Estimated by a model fitted to DFT

estimated r2SCAN+rVV10 run on interface between Ca(001) and MgSiN2(100) (β-NaFeO2 structure) (remark: this method failed its lab check) finished: separation work = 1.77 J/m^2
estimated r2SCAN+rVV10 run on P4/nmm SmSF(001) on P21/m HfSe3(101) finished: ideal work of separation (W_sep) = 0.48 J/m^2
estimated r2SCAN+rVV10 run on Fm-3m RbF(100) on Fm-3m AgCl(100) finished: ideal work of separation (W_sep) = 0.44 J/m^2
estimated r2SCAN+rVV10 run on cubic DyH2(111)/tetragonal TiSb2(112) stack finished: ideal work of separation (W_sep) = 1.75 J/m^2
estimated r2SCAN+rVV10 run on trigonal Te(10-10)/orthorhombic Rh2S3(100) stack finished: ideal work of separation (W_sep) = 0.89 J/m^2
estimated r2SCAN+rVV10 run on tetragonal Dy2O2Te(103)/orthorhombic Sr2Nb2O7(010) stack finished: ideal work of separation (W_sep) = 0.84 J/m^2
estimated r2SCAN+rVV10 run on α-MoGe2(101)/fcc Ag(100) stack finished: ideal work of separation (W_sep) = 2.16 J/m^2
estimated r2SCAN+rVV10 run on Pbcn FeAl3Si2(001) on Cmcm VB(010) finished: ideal work of separation (W_sep) = 4.68 J/m^2
estimated r2SCAN+rVV10 run on P4/mmm NbIr(110) on Pm-3m MgAu(110) finished: ideal work of separation (W_sep) = 2.95 J/m^2
estimated r2SCAN+rVV10 run on hexagonal AlB2(0001)/tetragonal K2PtCl4(001) stack (remark: this method failed a lab check: work of separation) finished: ideal work of separation (W_sep) = 0.22 J/m^2
estimated r2SCAN+rVV10 run on α-BaCu2S2(101)/cubic AlAs(111)B stack finished: ideal work of separation (W_sep) = 1.21 J/m^2
estimated r2SCAN+rVV10 run on Fm-3m InTe(100) on Pm-3m TbMg(100) finished: ideal work of separation (W_sep) = 2.21 J/m^2
estimated r2SCAN+rVV10 run on tetragonal Ti2N(210)/hexagonal Zr(10-11) stack finished: ideal work of separation (W_sep) = 3.73 J/m^2
estimated r2SCAN+rVV10 run on hexagonal Be(0001)/trigonal Pr2O3(01-11) stack (remark: this method failed a lab check: work of separation) finished: ideal work of separation (W_sep) = 1.46 J/m^2
estimated r2SCAN+rVV10 run on tetragonal ZrS(001)/monoclinic MgWO4(110) stack (remark: this method failed a lab check: work of separation) finished: ideal work of separation (W_sep) = 0.64 J/m^2
estimated r2SCAN+rVV10 run on I222 Ag2BaSnS4(010) on I41/amd TiO2(101) finished: ideal work of separation (W_sep) = 0.33 J/m^2
estimated r2SCAN+rVV10 run on orthorhombic Pt2Ge3(001)/scheelite CaWO4(101) stack (remark: this method failed a lab check: work of separation) finished: ideal work of separation (W_sep) = 0.6 J/m^2
estimated r2SCAN+rVV10 run on cubic VH2(110)/rhombohedral Al2O3(01-12) stack (remark: this method failed a lab check: work of separation) finished: ideal work of separation (W_sep) = 1.36 J/m^2
estimated r2SCAN+rVV10 run on orthorhombic Ti6Ge5(010)/tetragonal TiAl(001) stack finished: ideal work of separation (W_sep) = 4.1 J/m^2
estimated r2SCAN+rVV10 run on tetragonal Hf2Si(211)/orthorhombic P(010) stack (remark: this method failed a lab check: work of separation) finished: ideal work of separation (W_sep) = 2.13 J/m^2
estimated r2SCAN+rVV10 run on MAX-phase Ti2AlN(0001)/antifluorite Mg2Si(111) stack (remark: this method failed a lab check: work of separation) finished: ideal work of separation (W_sep) = 2.3 J/m^2
estimated r2SCAN+rVV10 run on Pu2C3-type Y2C3(100)/cubic LaS(100) stack finished: ideal work of separation (W_sep) = 1.28 J/m^2
estimated r2SCAN+rVV10 run on cubic SrTl(111)/anti-Ruddlesden–Popper Ca4Bi2O(001) stack (remark: this method failed a lab check: work of separation) finished: ideal work of separation (W_sep) = 0.87 J/m^2
estimated r2SCAN+rVV10 run on α-Ti3SiC2(0001)/cubic BP(111)B stack (remark: this method failed a lab check: work of separation) finished: ideal work of separation (W_sep) = 3.97 J/m^2
estimated r2SCAN+rVV10 run on Pm-3m CsPbBr3(110) on Pnma Sb2Se3(100) finished: ideal work of separation (W_sep) = 0.22 J/m^2
estimated r2SCAN+rVV10 run on cubic CdTe(100)/tetragonal BaZrN2(001) stack finished: ideal work of separation (W_sep) = 0.82 J/m^2
estimated r2SCAN+rVV10 run on Ibam SiS2(100) on R-3m Sr3V2O8(0001) finished: ideal work of separation (W_sep) = 0.2 J/m^2
estimated r2SCAN+rVV10 run on delafossite PtCoO2(01-12)/cubic BP(111)A stack (remark: this method failed a lab check: work of separation) finished: ideal work of separation (W_sep) = 2.27 J/m^2
estimated r2SCAN+rVV10 run on R-3m RbLaO2(10-14) on F-43m BN(110) finished: ideal work of separation (W_sep) = 0.73 J/m^2
estimated r2SCAN+rVV10 run on R-3m Pt2Te3(0001) on R-3c LaAlO3(0001) (remark: this method failed a lab check: work of separation) finished: ideal work of separation (W_sep) = 0.32 J/m^2
estimated r2SCAN+rVV10 run on pyrite-type PdAs2(111)/hexagonal CdSe(0001)A stack (remark: this method failed a lab check: work of separation) finished: ideal work of separation (W_sep) = 1.02 J/m^2
estimated r2SCAN+rVV10 run on Fm-3m ThN(100) on P4/mmm TiAl(001) finished: ideal work of separation (W_sep) = 2.65 J/m^2